Sr2Ag (Cmcm) was studied in ML-DFT-r2SCAN, where its absorptive part of the interband relative permittivity at 2 eV equals 6.11.
Within ML-DFT-r2SCAN, Cs₃NaCo₆(CN)₆S₈ (No. 53) is found to have a predicted minimum vertical band gap in the presence of SOC of 1.01 eV.
Within ML-DFT-r2SCAN, Ti₄AlGe₇ (No. 119) is found to have an absorptive part of the interband relative permittivity at 0.75 eV of 35.1.
PdNi₂La₂ (No. 12) was studied in ML-DFT-r2SCAN, where its density of states at the Fermi level equals 0.72 per eV per atom.
TiTa₂O₇ (No. 194) was studied in ML-DFT-HSE06, where its predicted SOC-corrected band gap equals 3.42 eV.
MgIrAl₃ (No. 11) was studied in ML-DFT-r2SCAN, where its width of the energy range where the principal components of Re ε differ in sign equals 0.000 eV.
Cu₂InGaS₄ (No. 82) (for T = 300 K) was studied in ML-DFT-r2SCAN, where its median group velocity of heat-carrying phonons equals 2.55 km/s.
Sc₆Mn₂Ga₃NiB₈C (No. 123) was studied in ML-DFT-r2SCAN, where its current spin polarization equals 3 %.
Within ML-r2SCAN shifted to the HSE06 gap, Sr₁₉GaN₉Cl₆F₈ (No. 139) is found to have an optical constant n at 589 nm of 2.04.
Within ML-r2SCAN+rVV10, RbCuUS₃ (No. 63) is found to have a spacing between the uppermost valence band and the next one of like spin of 0.004 eV.
Within ML-r2SCAN+rVV10, In₂GeTe (No. 122) (for T = 300 K) is found to have a volumetric heat capacity at constant volume of 1.23 MJ/(m³ K).
Within ML-r2SCAN+rVV10 shifted to the HSE06 gap, CH₃O₃AsSn (No. 14) is found to have a lowest photon energy with direct absorption coefficient α_dir ≥ 1 μm⁻¹ of 4.76 eV.
Within ML-DFT-r2SCAN, Ta₅Nb₄Pd (No. 123) is found to have an absorptive part of the interband relative permittivity at 3 eV of 15.0.
PtAuAs (No. 26) was studied in ML-DFT-r2SCAN, where its minimum unscreened ħω_p over polarizations equals 3.65 eV.
Rh₃Au (No. 139) was studied in ML-DFT-r2SCAN, where its T_vis of a 10 nm film equals 12.6 %.
RaSb (P-62m) was studied in ML-r2SCAN+rVV10 and r2SCAN, where its maximum longitudinal piezoelectric strain coefficient equals 2.1 pC/N.